At the ML model of a learned potential level, amorphous Si62Y26Ta12 oxynitride with 30% N shows a density (d) of 4.1 g/cm3.
At the ML model of a learned potential level, a-(SiO2)0.721(Y2O3)0.093(Sc2O3)0.07(TiO2)0.116 shows a density (d) of 2.9 g/cm3.